A fitted model's guesses for known or invented materials:

ML-DFT-r2SCAN gives Ba2GeSi3 [Pnma] an ε∞ of 11.7. ML-DFT-r2SCAN gives Al1 Ba1 Lu1 Se4 [P4/nbm, #125] an optical dielectric constant calculated with r2SCAN of 5.60. ML-DFT-r2SCAN predicts that amorphous Zn46Al37B12Si5 oxide (remark: a learned potential made the glass) has a static relative permittivity of 9.2. ML-DFT-r2SCAN predicts that a (0001)-oriented surface of O1 Sc3 [P6_322, #182] has a work function of 3.83 eV. ML-r2SCAN+rVV10 predicts that the (10-1) surface of Ag2TeSe2 [C2/m] has a work function of 4.94 eV. ML-r2SCAN+rVV10 gives K2LaPuSe4 [P2/m] an effective mass (holes) of 1.73 mₑ. ML-DFT-r2SCAN predicts that Ag1 Pt5 Si1 [P4/mmm, #123] has a ρ(300 K) of 13.7 μΩ·cm. ML-DFT-r2SCAN gives the crystalline Zr3WN4–Al2O3 interface (remark: a learned potential made the glass) an unrelaxed Wad of 1.18 J m⁻². ML-r2SCAN with HSE06's shift gives a-(SnO2)0.621(Ga2O3)0.303(Al2O3)0.076 (remark: a learned potential made the glass; this method failed a lab check) a predicted Tauc-plot optical bandgap of 2.72 eV. ML-r2SCAN+rVV10 gives the interface between Pd(111) and V-terminated VB2(0001) (aluminium diboride structure) (remark: this method failed a lab check) a reversible work per unit area to separate the interface into two free surfaces of 5.44 J m⁻². ML-r2SCAN+rVV10 predicts that Li2 Rb1 S4 V1 [Ama2, #40] has an E_f of -1.34 eV/atom. ML-r2SCAN+rVV10 gives a (210)-oriented surface of Rb4 Si1 Te4 [P-43m, #215] a γ_surf of 0.27 J m⁻². ML-DFT-r2SCAN predicts that Ni86Zr5P9 metallic glass (at.%) (remark: a learned potential made the glass) has a mass density ρm of 8.56 g/cm^3. ML-DFT-HSE06 predicts that a-Si0.83Mg0.17O1.38N0.3 (remark: a learned potential made the glass) has a predicted band gap (tail states included) of 4.78 eV. ML-r2SCAN+U predicts that Mo1 O6 Ta2 [P4_2/mnm, #136] has a bulk modulus K of 237 GPa. ML-RPBE predicts that a (40-1)-oriented surface of Ca3 Cr5 Mo2 O16 [C2/m, #12] has a RPBE adsorption energy of H of -0.37 eV. ML-DFT-r2SCAN predicts that Cu1 Ga1 S3 Zn1 [Cm, #8] has an isotope-pure κph at room temperature, averaged over directions (BTE, r2SCAN) of 12.6 W m⁻¹ K⁻¹. ML-DFT-r2SCAN gives N6 Rb1 Ti5 [P-3m1, #164] a ρ(300 K) of 67 μΩ·cm. ML-r2SCAN+U gives a (010)-oriented surface of potassium tetrafluoroferrate(III) [Cmcm, #63] a VBM depth below vacuum of 6.76 eV. ML-BEEF-vdW predicts that Ti10Al2Cu3Pd2Au6 [Cmmm] has an E_f of -0.39 eV/atom. ML-r2SCAN+rVV10 with HSE06 band edges predicts that the interface between Ta(110) and LaGaO3(010) (orthorhombic perovskite structure) has a ΦBn of 1.90 eV. ML-r2SCANh predicts that Cl1 Na1 O8 Pr1 Ta1 [P2_1/m, #11] (remark: without LO-TO splitting) has a maximum zone-center phonon frequency (no LO-TO splitting) of 1082 1/cm. ML-DFT-r2SCAN gives a (11-20)-oriented surface of La2 Sr1 Zn9 [R-3m, #166] a γ_surf of 0.94 J m⁻². ML-DFT-r2SCAN predicts that a (100)-oriented surface of Ag15 O16 [C2/m, #12] has a γ_surf of 0.53 J m⁻². ML-r2SCAN+rVV10 gives the interface between Ir(111) and MoSi2(101) (molybdenum disilicide structure) (remark: this method failed a lab check) a reversible work per unit area to separate the interface into two free surfaces of 4.66 J m⁻². ML-r2SCAN+rVV10 gives Ag1 Hf1 In1 [Cmcm, #63] an E_f of -0.11 eV/atom. ML-DFT-r2SCAN gives Hf1 In6 Mg5 [P-31m, #162] a predicted Eg of 0.00 eV. ML-r2SCAN+U gives Cs2 Fe2 Na4 O5 [C2/m, #12] a conduction-band effective mass of 0.54 mₑ. ML-DFT-r2SCAN predicts that B2 Be2 Ca1 F1 K1 O6 [P-31c, #163] (300 K) has an isotopically pure lattice thermal conductivity of 4.5 W m⁻¹ K⁻¹. ML-DFT-r2SCAN gives a (001)-oriented surface of Cu1 Ir8 Mg8 Pt7 [Amm2, #38] a ΔE_ads(H2O) at the r²SCAN level of -0.65 eV. ML-DD-r2SCANH with spin-orbit coupling predicts that Al3 As1 Cu1 N5 [C222_1, #20] has a predicted Eg of 2.90 eV. ML-DFT-PBEsol predicts that a (11-20)-oriented surface of Ca1 Li1 Nb2 O6 [R3, #146] has a γ_surf of 1.12 J m⁻².